Machine-learning estimates, not calculations

ML-HSE06 hybrid DFT gives a complex of carbon at an interstitial site and scandium replacing zirconium in m-ZrO2 a complex binding energy for Sc_Zr^{-} + C_i^{2-} ⇌ (Sc_Zr–C_i)^{3-} (> 0 is attractive) of -0.24 eV.
ML-predicted HSE06 hybrid DFT gives Ba on Hf's site next to K on Hf's site in monoclinic HfO2 (P21/c) (remark: shallow levels aren't counted) a trap level Et − Ev (0/-) of 0.97 eV.